Estimated by a model fitted to DFT

estimated r2SCAN+rVV10 gives Pm-3m TmAu(110) on Cmcm FeAl6(111) a work of separation per unit area of 2.39 J/m2.

estimated r2SCAN+rVV10 gives cubic Ag3PO4(110) on tetragonal InGaAs2(100) [zincblende (110)] a work of separation per unit area of 1.09 J/m2.

estimated r2SCAN+rVV10 predicts that α-Al(100) on hexagonal NbB2(10-11) has a work of separation per unit area of 2.46 J/m2.

estimated r2SCAN+rVV10 gives cubic NbN(100) on cubic LuRh2(110) a work of separation per unit area of 2.92 J/m2.

estimated r2SCAN+rVV10 predicts that tetragonal NbPd3(112) on fcc Au(100) has a work of separation per unit area of 3.14 J/m2.

estimated r2SCAN+rVV10 predicts that the interface between Ni(001) and Ca-ended CaSnO3(010) (remark: this method failed a lab check: a work of adhesion's change between two substrates) has an interface separation energy of 1.37 J/m2.

estimated r2SCAN+rVV10 gives cubic Ir(100) on rock-salt ThP(100) a work of separation per unit area of 4.09 J/m2.

estimated r2SCAN+rVV10 predicts that Pnma YCrO3(100) on Fdd2 Au2O3(010) has a work of separation per unit area of 2.61 J/m2.

estimated r2SCAN+rVV10 predicts that rhombohedral B13C2(0001) on palmierite-type Ba3P2O8(0001) (remark: this method failed a lab check: work of separation) has a work of separation per unit area of 1.07 J/m2.

estimated r2SCAN+rVV10 gives α-V3S(110) on orthorhombic AlO2H(100) (remark: this method failed a lab check: work of separation) a work of separation per unit area of 0.79 J/m2.

estimated r2SCAN+rVV10 predicts that orthorhombic Ru5Si3(010) on orthorhombic CoGe2(201) has a work of separation per unit area of 3.3 J/m2.

estimated r2SCAN+rVV10 predicts that hexagonal WB2(0001) on cubic Sr3SnO(100) has a work of separation per unit area of 2.21 J/m2.

estimated r2SCAN+rVV10 predicts that orthorhombic BaSiO3(001) on rhombohedral KErS2(10-14) has a work of separation per unit area of 0.54 J/m2.

estimated r2SCAN+rVV10 predicts that rock-salt InTe(111) on L12 CuAu3(111) has a work of separation per unit area of 1.56 J/m2.

estimated r2SCAN+rVV10 gives P2/c GdTaO4(11-1) on I4/mmm Ba2ZrS4(001) a work of separation per unit area of 0.63 J/m2.

estimated r2SCAN+rVV10 predicts that cubic Cs2PtCl6(100) on hexagonal CdSe(11-20) has a work of separation per unit area of 0.18 J/m2.

estimated r2SCAN+rVV10 gives hexagonal InGaO3(10-12) on chalcopyrite MgGeAs2(110) a work of separation per unit area of 1.37 J/m2.

estimated r2SCAN+rVV10 gives orthorhombic IrGe(101) on orthorhombic ThS2(001) (remark: this method failed a lab check: work of separation) a work of separation per unit area of 1.52 J/m2.

estimated r2SCAN+rVV10 predicts that α-Ga(111) on body-centered tetragonal In(001) has a work of separation per unit area of 1.13 J/m2.

estimated r2SCAN+rVV10 gives tetragonal Ta4N5(001) on ε-Cu15Si4(100) a work of separation per unit area of 2.06 J/m2.

estimated r2SCAN+rVV10 predicts that the interface between Ni(001) and YSi(010) (remark: this method has passed no lab check, and failed one on pairs that react) has an interface separation energy of 3.19 J/m2.

estimated r2SCAN+rVV10 predicts that orthorhombic Co2Si(100) on tetragonal RbAlF4(001) (remark: this method failed a lab check: work of separation) has a work of separation per unit area of 0.23 J/m2.

estimated r2SCAN+rVV10 gives β′-NbRu(101) on perovskite KMgH3(110) (remark: this method failed a lab check: work of separation) a work of separation per unit area of 1.92 J/m2.

estimated r2SCAN+rVV10 predicts that tetragonal NbAs(001) on monoclinic ScTaO4(110) (remark: this method failed a lab check: work of separation) has a work of separation per unit area of 1.52 J/m2.

estimated r2SCAN+rVV10 gives hexagonal Ti2GaC(0001) on CsCl-type TbZn(111) a work of separation per unit area of 3.24 J/m2.

estimated r2SCAN+rVV10 gives cubic Fe(100) on antiperovskite Sr3BiN(100) (remark: this method failed a lab check: work of separation) a work of separation per unit area of 1 J/m2.

estimated r2SCAN+rVV10 predicts that 1T-PdTe2(0001) on Chevrel-phase Mo3Te4(01-12) has a work of separation per unit area of 0.38 J/m2.

estimated r2SCAN+rVV10 predicts that cubic Laves phase ZrW2(110) on bcc Cr(110) has a work of separation per unit area of 4.61 J/m2.

estimated r2SCAN+rVV10 predicts that cubic Si(100) on mullite-type Bi2Al4O9(010) has a work of separation per unit area of 1.41 J/m2.

estimated r2SCAN+rVV10 gives Fm-3m Ir(100) on Fd-3m MgAl2O4(100) (remark: this method failed a lab check: work of separation) a work of separation per unit area of 1.89 J/m2.

estimated r2SCAN+rVV10 predicts that Fm-3m AgCl(110) on P-3m1 Ba3MgNb2O9(0001) has a work of separation per unit area of 0.98 J/m2.

estimated r2SCAN+rVV10 gives Ta(110) on VSi2(0001) (C40 structure) (remark: this method has passed no lab check, and failed one on pairs that react) an interface separation energy of 4.97 J/m2.